Approximate values from a learned model for real and hypothetical materials (not first-principles results)

1. AlN(0001) contacted by ZrRh₃: ML-r²SCAN interface energy 1.93 J/m²
2. Ga₂Se₃ in Cc, no. 9, gallium-site silicon (Si_Ga), under the most favorable growth conditions for the defect: ML-r²SCAN with HSE06 band edges (remark: further charges may be stable) formation energy with Fermi level in mid gap 0.71 eV
3. GaAs/In₀.₃₁₂₅Al₀.₆₈₇₅As₀.₈₇₅P₀.₁₂₅ interface (substrate: InP(001)): ML-HSE06+SOC (remark: this method failed a lab check) electron barrier from the first layer into the second 0.57 eV
4. Sr₀.₅Pb₀.₅ZrO₃/LaSc₀.₂₅In₀.₇₅O₃ interface (substrate: LaScO₃(001)): an ML model of a dielectric-dependent hybrid+SOC (remark: this method failed a lab check) hole barrier from the first layer into the second 0.72 eV
5. GaN(000-1) contacted by HfGa₂: ML-r²SCAN interface energy 0.65 J/m²
6. crystalline Ir₃Cu/amorphous HfO₂ interface, interfacial oxygen 7 nm⁻²: ML-r²SCAN (remark: a learned potential made the glass; this method failed a lab check) effective work function 5.97 eV
7. bilayer GaWTe: ML-r²SCAN+rVV10 (remark: this method failed a lab check) work of separation 0.359 J/m²
8. C₁₉H₁₆O in Cc, no. 9: ML-HSE06 estimated band gap 3.60 eV
9. film of C2/m Ga₂O₃(100) on R-3 MnTiO₃(0001): ML-r²SCAN+rVV10 with HSE06 band edges valence offset (film less substrate) -2.21 eV
10. largely disordered Tl/amorphous HfO₂ interface, interfacial oxygen 2 nm⁻²: ML-r²SCAN (remark: a learned potential made the glass) unrelaxed work of separation 1.64 J/m²
11. P2/c ScTaO₄(110) deposited on Fm-3m NaCl(110): ML-r²SCAN+rVV10 (remark: this method failed a lab check) work of separation 0.68 J/m²
12. Pd3Pb2S2 in Pmmn: ML-r²SCAN estimated band gap 0.00 eV
13. Cu₃VTe₄ in P-43m, no. 215, tellurium-site phosphorus (P_Te): ML-HSE06 (remark: further charges may be stable) transition level above valence band (0/-1) 0.07 eV
14. Cu2ZnSiTeS3 in Cm, neutral Te vacancy, Te-rich: ML-HSE06 formation energy 2.11 eV
15. pseudobrookite-type Ta₃N₅(011)–Nb(110) interface: ML-r²SCAN+rVV10 with HSE06 band edges electron barrier 0.17 eV
16. Sc2Hf5Nb3C10 in P21/m: ML-r²SCAN shear modulus 193 GPa
17. ZrC(100) contact to 1L ZrS₃: ML-r²SCAN+rVV10 with HSE06 band edges (remark: this method failed a lab check) electron barrier 0.02 eV
18. glassy (B₂O₃)₀.₃₃₆(La₂O₃)₀.₂₆₄(MgO)₀.₄: ML-r²SCAN with HSE06's shift (remark: a learned potential made the glass; this method failed a lab check) estimated Tauc gap 6.13 eV
19. CoSr2VTe2O12 in I41md: ML-HSE06 estimated band gap 2.66 eV
20. RbSi₂P₃ in C2/c, no. 15, P–Si exchange defect, charge: 0: ML-r²SCAN energy to exchange two nearby atoms 1.45 eV
21. Zr₂N₂O(10-12) slab in P6₃/mmc, no. 194, from the bulk band edges: ML-r²SCAN ionization potential 3.87 eV
22. Cs₂Y₂O(PO₄)₂ in P-1, no. 2: ML-r²SCAN static dielectric constant 8.9
23. glassy Ga₂₇Ge₁₅As₂₁S₃₇ (at.%): ML-HSE06 (remark: a learned potential made the glass) estimated gap without tail states 2.19 eV
24. Nb₂O₅ in C2/m, no. 12, V_O migration, ion charge: -2, path: the easiest: ML-r²SCAN on a learned potential's paths migration barrier 0.81 eV
25. Mg in Al at 550 K: ML-r²SCAN free energy of segregation to grain boundaries -0.32 eV
26. YBiFeTiO₆ in P-1, no. 2: ML-r²SCAN+U formation energy -2.62 eV per atom
27. amorphous Si95Li5 oxynitride with 95% N: ML-r²SCAN (remark: a learned potential made the glass) static dielectric constant 8.5
28. YSc₅Al₆ in Immm, no. 71: ML-r²SCAN formation energy -0.46 eV per atom
29. 4H-SiC covered by amorphous P₀.₇Ta₀.₃O₂.₅: ML-r²SCAN with hybrid band edges (remark: a learned potential made the glass; this method failed a lab check) electron barrier 2.54 eV
30. Am(IO₃)₃ in P-1, no. 2: ML-r²SCAN bulk modulus 30.8 GPa
31. SrAl₄O₇ in C2/c, no. 15: ML-r²SCANh electronic permittivity 2.62
32. MgMnSi2O6 in C2/c: ML-r²SCAN+U and HSE06 static dielectric constant 7.6